However they are worded, all statements below give machine-learned estimates of the named method's results, not calculations or measurements. Some random noise has been added.

System: As on the Si sublattice sitting between the ErPt3 film and the SiGe(001) surface (remark: an idealized interface); functional: ML-predicted r2SCAN; bulk-to-interface transfer energy (dopant energy at the best interface site minus that in the semiconductor): -1.0 eV.
Property: best-site segregation energy; system: Pt (fcc) on Si(110) with substitutional Te at the interface (remark: an idealized interface); ML-predicted r2SCAN value: -1.93 eV.
Method: ML-predicted HSE06; property: pairing energy (isolated neutral defects minus neutral pair, positive if bound); structure: one Cu atom in an interstitial position and C substituting for O on neighbouring sites in litharge-type SnO; value: 1.02 eV.
What does ML-predicted r2SCAN+rVV10 give for the interfacial work of separation (both surfaces relaxed, impurity retained by the one that binds it more strongly) of ZrO2(-111) (baddeleyite structure) coated with Co(0001), with 0.59 ML of S at the boundary (remark: this method failed a lab check: a work of adhesion's change between two substrates)? 0.4 J/m2.
Based on ML-predicted r2SCAN, the segregation energy (final minus initial energy as the dopant leaves the semiconductor interior for the best interface site) for substitutional Ge on the Si site at the interface of CoSi on Si(110) (remark: an idealized interface) is estimated at 0.01 eV.
The table lists the ML-predicted HSE06 neutral-pair binding energy for BN (F-43m) with the Bi_N substitutional defect sitting right next to interstitial N as 1.6 eV.
As for a complex of S at a site normally held by Si and a single Ta atom replacing Si at nearest-neighbour separation in SiGe, the binding energy (separated minus paired, all defects neutral) with ML-predicted HSE06 comes out at 1.0 eV.
Going by ML-predicted HSE06, the association energy (energy released on pairing, with all species neutral) for the Na_i defect directly beside Y at a site normally held by Ge in SiGe (F-43m) should be 1.74 eV.
At the ML-predicted r2SCAN level, the impurity-modified work of separation for an overlayer of Sn(100) on YF3(001) (β-YF3 structure) with 5.7 Cl atoms per square nanometre at the buried interface (remark: not checked against measurements) is about 0.3 J/m2.
For the Hf-on-Sn substitution with an interstitial Mo atom as its nearest neighbour in litharge-type SnO, the binding energy (separated minus paired, all defects neutral) expected from ML-predicted HSE06 is about 0.09 eV.
In the case of Nb(110) in contact with NbO(110) (niobium monoxide structure) across an interface containing Si at a dose of 8.0e14 cm^-2 (remark: not checked against measurements), the work of separation (relaxed separated slabs minus the joined interface, per unit area, with the impurity on its preferred side) from ML-predicted r2SCAN is 3.3 J/m2.
Estimated defect-pair binding energy (all species neutral, positive for attraction) for Bi occupying one O site directly beside one Sb atom in place of a host O atom in bixbyite In2O3 (ML-predicted HSE06): 0.3 eV.
Checked the ML-predicted HSE06 neutral-interstitial binding energy for Ge (Fd-3m) containing the N interstitial attached to the vacancy-centred Bi3V cluster and got 1.42 eV.
The binding energy that ML-predicted HSE06 assigns to interstitial Al and the Sb-on-N substitution side by side in wurtzite GaN (remark: all defects neutral) is 0.4 eV.
System: P substituting for Si next to one Au atom in place of a host Si atom in SiGe (F-43m); functional: ML-predicted HSE06; pair binding energy (energy of the isolated neutral defects minus that of the neutral pair): about 1.1 eV.
The ML-predicted r2SCAN+rVV10 value of the film-substrate work of separation (including relaxation, with the impurity remaining on the surface where it is more stable) for TaB(111) (CrB structure) coated with Na(110), with 2.5e14 atoms/cm² of S at the boundary (remark: this method has passed no lab check, and failed one on pairs that react) is 1.3 J/m2.
